Read every value below as a machine-learned estimate of what the stated method would give, not as a calculation or measurement. Some random noise has been added.

For the solute segregation energy (energy with the dopant at its preferred interface site less that with it in the semiconductor) of a single cobalt interstitial at the buried interface of Sr5Si3-covered SiGe(001) (remark: an idealized interface), ML-estimated r²SCAN yields -1.3 eV.
For interstitial oxygen at the germanium(110) face beneath a layer of rhodium (fcc) (remark: an idealized interface), ML-estimated r²SCAN gives the segregation energy per dopant atom as -0.14 eV.
[ML-estimated r²SCAN] The best-site segregation energy (interface minus semiconductor interior) for the sodium interstitial at the junction of yttrium and silicon(111) (remark: an idealized interface) is -0.1 eV.
In ML-estimated r²SCAN, the interfacial segregation energy (energy at the preferred interface site, taking the semiconductor interior as zero) associated with indium on the Si sublattice at the interface that SiGe(001) forms with a-Si0.6Ca0.4O1.16N0.29 (remark: an idealized interface; a learned potential made the glass) is -0.2 eV.
Next is a substitutional boron atom at the interface that silicon(111) forms with TaRu (remark: an idealized interface), where ML-estimated r²SCAN puts the interfacial dopant segregation energy at -1.1 eV.
For reference, the ML-estimated r²SCAN dopant segregation energy (best interface site relative to the semiconductor interior, negative if the interface is preferred) for gallium on the Ge sublattice at the buried interface of nickel monosilicide (MnP type)-covered germanium(001) (remark: an idealized interface) is -0.7 eV.
The ML-estimated r²SCAN prediction for the best-site segregation energy (interface minus semiconductor interior) of the Sc3Si5/silicon(001) interface with bismuth occupying one Si site (remark: an idealized interface) is -1.9 eV.
For sodium at an interstitial site at the boundary between silicon(110) and a film of YZn3 (remark: an idealized interface), we find the ML-estimated r²SCAN segregation energy (energy change on moving the dopant from inside the semiconductor to its most stable interface site) to be -1.44 eV.
For an interface between CaAl2 and silicon(111) containing an interstitial niobium atom (remark: an idealized interface), we find the ML-estimated r²SCAN segregation energy (energy change on moving the dopant from inside the semiconductor to its most stable interface site) to be about -0.8 eV.
The best-site segregation energy for a substitutional magnesium atom at the plane of contact between Ni3Ge and SiGe(001) (remark: an idealized interface), according to ML-estimated r²SCAN, is -1.8 eV.
For the segregation energy per atom (most stable interface position minus a position inside the semiconductor) for TiPdGe on SiGe(001) with magnesium substituting for Si at the interface (remark: an idealized interface), the ML-estimated r²SCAN value is -1.38 eV.
Here the best-site segregation energy for the silver/silicon(110) heterointerface hosting one nitrogen atom in an interstitial position (remark: an idealized interface) is given by ML-estimated r²SCAN as -1.7 eV.
Turning to the YGe/silicon(001) interface with germanium on a host lattice site (remark: an idealized interface), the ML-estimated r²SCAN segregation energy (best interface site versus semiconductor bulk, negative values favour pile-up) amounts to -0.8 eV.
If ML-estimated r²SCAN is used for a single fluorine interstitial at the plane of contact between a-In0.8Nb0.2O1.7 and silicon(001) (remark: an idealized interface; a learned potential made the glass), the resulting dopant segregation energy (best interface site relative to the semiconductor interior, negative if the interface is preferred) is -2.7 eV.
We report the ML-estimated r²SCAN dopant segregation energy (best interface site relative to the semiconductor interior, negative if the interface is preferred) for the Se_Si substitutional defect at the buried interface of zirconium monoarsenide-covered silicon(111) (remark: an idealized interface) as -1.3 eV.
